ML estimates for possibly hypothetical materials.

formula  symmetry  case  functional  result
hexagonal Y2ZrNi3Si3  P-6m2  -  ML-r²SCAN  figure of merit ρ0λ 16.1 ×10⁻¹⁶ Ω m²
rhombohedral FrNbBr3Cl3  R3m  -  ML-r²SCAN+rVV10  estimated direct gap Eg^dir 1.81 eV
NbCoB3  Cmcm  -  ML-r²SCAN  lattice vibrational free energy at 100 K 86.1 meV atom⁻¹
Sm3CuSiS7  C2/c  at 300 K  ML-r²SCAN  four-phonon percentage of the total scattering rate of heat-carrying phonons 6.1